README: all listed values are machine-learned estimates of what the stated method would give and should not be cited as calculations or measurements. Some random noise has been added.

System: one Mg atom in place of a host Ge atom and Te on a host lattice site on neighbouring sites in Ge (Fd-3m); functional: estimated HSE06; pair binding energy (energy of the isolated neutral defects minus that of the neutral pair): 2.4 eV.
For the nearest-neighbour pair of a substitutional Cd atom and a substitutional Ca atom in germanium (remark: all defects neutral), the defect-pair binding energy expected from estimated HSE06 is 1.1 eV.
Going by estimated r2SCAN, the segregation energy (final minus initial energy as the dopant leaves the semiconductor interior for the best interface site) for the V5Si3/SiGe(001) heterointerface hosting an interstitial Ta atom (remark: an idealized interface) should be -3.89 eV.
The estimated r2SCAN interfacial segregation energy for an interstitial H atom at the interface of amorphous TiO2 on Ge(001) (remark: an idealized interface; a learned potential made the glass) is about -2.3 eV.
Within estimated r2SCAN, the best-site segregation energy (interface minus semiconductor interior) for interstitial Zr sitting between the ScGe film and the Si(110) surface (remark: an idealized interface) comes to -2.7 eV.
